A fitted model's guesses for real and hypothetical materials

ML-r2SCAN meta-GGA run on Li2SrTiO4 (space group No. 121) finished: electronic band gap at the r2SCAN level without SOC = 4.99 eV
ML-r2SCAN meta-GGA run on BaLi18UC11O17F8 (space group No. 2) finished: electronic band gap at the r2SCAN level without SOC = 1.51 eV
ML-r2SCAN meta-GGA run on Ag3CuCl4 (space group No. 121) finished: electronic band gap at the r2SCAN level without SOC = 0.69 eV
ML-r2SCAN meta-GGA run on NH4K5Zn4Sn5O17 (space group No. 119) finished: electronic band gap at the r2SCAN level without SOC = 2.10 eV